{"compound": "ZrGe on Ga2AsP(110)", "method": "ML-DFT-r2SCAN", "areal energy density of the interface [J m⁻²]": 0.47}
{"compound": "orthorhombic Zr3AlN(001)/tetragonal CdGeAs2(110) interface", "method": "ML-r2SCAN+rVV10", "remark": "this method failed a lab check", "work per unit area to separate the interface into two free surfaces [J m⁻²]": 2.35}
{"compound": "Hf3Ag on amorphous ZrO2", "method": "ML-DFT-r2SCAN", "remark": "a learned potential made the glass; this method failed a lab check", "eWF [eV]": 3.71}
{"compound": "LaMgNaO6W", "space_group": "C2/m", "method": "ML-DFT-r2SCAN", "effective mass of electrons [m_0]": 2.19}
{"compound": "a-Hf17.7Li13.7Ti12.8O31.8N24", "method": "ML-r2SCAN+rVV10", "remark": "a learned potential made the glass", "volumetric mass density [g cm⁻³]": 6.60}
{"compound": "FeH2P2O7", "space_group": "C2/c", "method": "ML-r2SCAN+U", "B_0 [GPa]": 62}
{"compound": "Mg4OSb2", "space_group": "Fd-3m", "method": "ML-DFT-r2SCAN", "formation energy per atom [eV atom⁻¹]": -0.99}
{"compound": "CsHgO", "space_group": "C2/m", "method": "ML-r2SCAN+rVV10", "effective mass of electrons [m_0]": 0.84}
{"compound": "AlCe3In4Nb2Ni6", "space_group": "P-6", "system": "neutral indium monovacancy, In-rich", "method": "ML-DFT-r2SCAN", "formation enthalpy [eV]": 2.44}
{"compound": "SrGa2O(SeO3)3", "space_group": "Pmna", "system": "(001) surface, from the bulk band edges", "method": "ML-DFT-HSE06", "IP [eV]": 6.84}
{"compound": "InPd2Pt", "space_group": "P-3m1", "method": "ML-DFT-r2SCAN", "formation energy per atom [eV atom⁻¹]": -0.42}
{"compound": "Mg3N4W", "space_group": "Pm", "method": "an ML model of a calculation of effective masses (r2SCAN on HSE06's structure, without spin-orbit coupling)", "⟨m_h*⟩ [m_0]": 2.05}